Na(110) [Im-3m] deposited on HfGeTe4(010) [Cmc21]; ML-r²SCAN+rVV10 with HSE06 band edges (remark: this method failed a lab check); Φ_Bn: 0.18 eV
Ti3Al(0001) [P63/mmc] deposited on Cu2O(110) [Pn-3m]; ML-r²SCAN+rVV10 with HSE06 band edges (remark: this method failed a lab check); Φ_Bn: 0.67 eV
Al(110) [Fm-3m] deposited on Ba2In2O5(100) [Ima2]; ML-r²SCAN+rVV10 with HSE06 band edges (remark: this method failed a lab check); Φ_Bn: 0.09 eV
HfW2(110) [Fd-3m] deposited on CdF2(110) [Fm-3m], coincidence cell 3; ML-r²SCAN+rVV10 with HSE06 band edges (remark: this method failed a lab check); Φ_Bn: 0.12 eV
Pt2Si(100) [I4/mmm] deposited on Gd2O3(110) [Ia-3]; ML-r²SCAN+rVV10 with HSE06 band edges (remark: this method failed a lab check; 4f levels left out); Φ_Bn: 2.46 eV
PdTe2(0001) [P-3m1] deposited on Bi2GeO5(110) [Cmc21]; ML-r²SCAN+rVV10 with HSE06 band edges (remark: this method failed a lab check); Φ_Bn: 1.88 eV
HfB2(11-20) [P6/mmm] deposited on Mg3BN3(10-12) [P63/mmc]; ML-r²SCAN+rVV10 with HSE06 band edges (remark: this method failed a lab check); Φ_Bn: 0.49 eV
W2C(010) [Pbcn] deposited on AlSb(110) [F-43m]; ML-r²SCAN+rVV10 with HSE06 band edges (remark: this method failed a lab check); Φ_Bn: 0.96 eV
Im-3m Mo(110) on Pnma La2TiO5(001); ML-r²SCAN+rVV10 with HSE06 band edges (remark: this method failed a lab check); Φ_Bn: 1.09 eV
Ta(110) [Im-3m] deposited on ZrS3(001) [P21/m]; ML-r²SCAN+rVV10 with HSE06 band edges (remark: this method failed a lab check); Φ_Bn: -0.03 eV
Fm-3m Pt(111) on P2/c GdTaO4(010); ML-r²SCAN+rVV10 with HSE06 band edges (remark: this method failed a lab check; 4f levels left out); Φ_Bn: 1.88 eV
Pt(111) [Fm-3m] deposited on KTbS2(10-14) [R-3m]; ML-r²SCAN+rVV10 with HSE06 band edges (remark: this method failed a lab check; 4f levels left out); Φ_Bn: 1.30 eV